Properties predicted by machine learning for known or invented materials (not calculations).

ML-HSE06 with spin–orbit coupling run on interface of InP with In0.625Ga0.375As0.625P0.375, pseudomorphic on GaAs(110) finished: predicted band gap of In0.625Ga0.375As0.625P0.375 = 1.02 eV
ML-HSE06 with spin–orbit coupling run on interface of CdS with In0.6875Ga0.3125As0.6875Sb0.3125, pseudomorphic on InP(001) finished: predicted band gap of In0.6875Ga0.3125As0.6875Sb0.3125 = 0.203 eV
ML-HSE06 with spin–orbit coupling run on interface of Al0.75Ga0.25P with In0.125Ga0.875As, pseudomorphic on GaAs(001) finished: predicted band gap of In0.125Ga0.875As = 1.09 eV
ML-HSE06 with spin–orbit coupling run on interface of In0.25Ga0.75As0.375P0.625 with AlP, pseudomorphic on Zn0.1875Mg0.8125S(001) finished: predicted band gap of AlP = 2.00 eV